Machine-learning estimates, not calculations

{"formula": "bixbyite In2O3", "case": "Ca-Li pair (Ca_In–Li_i)", "xc": "ML-HSE06", "binding energy (positive if they attract) (Fermi level at the host's own trapped hole's level) [eV]": 0.03}
{"formula": "wurtzite GaN", "case": "Al-Cu pair (Al_Ga–Cu_i)", "xc": "estimated HSE06", "binding energy (positive if they attract) (Al_Ga(0) + Cu_i(+1) → Al_Ga–Cu_i(+1)) [eV]": 0.09}